Q: What does ML-r2SCAN with hybrid band edges give for the Ga₂O₃/InSb interface (remark: a learned potential made the glass; this method failed a lab check)?
A: The conduction band offset of Ga₂O₃ with respect to InSb is 1.04 eV.

Task: estimate the ML-r2SCAN with hybrid band edges result for the Sc₀.₈Mg₀.₂O₁.₄/GaAs interface (remark: a learned potential made the glass; this method failed a lab check).
Answer: conduction band offset of Sc₀.₈Mg₀.₂O₁.₄ with respect to GaAs 2.03 eV

Task: estimate the ML-r2SCAN with hybrid band edges result for the Ho₀.₅Zn₀.₅O₀.₇₆N₀.₃₃/GaN interface (remark: a learned potential made the glass; this method failed a lab check; 4f levels left out).
Answer: conduction band offset of Ho₀.₅Zn₀.₅O₀.₇₆N₀.₃₃ with respect to GaN 0.15 eV

Q: What does ML-r2SCAN with hybrid band edges give for the Ta₀.₈Mg₀.₂O₂.₂/GaN interface (remark: a learned potential made the glass; this method failed a lab check)?
A: The conduction band offset of Ta₀.₈Mg₀.₂O₂.₂ with respect to GaN is 1.45 eV.